- Ga₁₅NiO₄₈Si₁₆ (No. 157): ML-r²SCAN cohesive energy 5.6 eV per atom
- VZn₈ (No. 139): ML-r²SCAN imaginary part of the interband dielectric function at 0.5 eV 58
- Ba₂F₆MoTl (No. 225): ML-r2SCAN+U shifted to the HSE06 gap optical absorption edge at 1 μm⁻¹ (direct transitions only) 3.7 eV
- Al₂O₅Ru (No. 15): ML-r2SCAN+U largest atom-resolved magnetic moment 1.1 μ_B
- LiS₆Ti₃ (No. 163): ML-r²SCAN elastic constant C44 20 GPa
- Al₂Fe₁₆MnNi₅ (No. 33): ML-r²SCAN Re(ε) at 633 nm -3
- Pt2Ir4ZnPd3 (P-4m2): ML-r²SCAN ωp,max 5.5 eV
- Nb₂O₈W (No. 164): ML-r2SCAN + SOC spin-splitting parameter α of the valence band 0.000 eV Å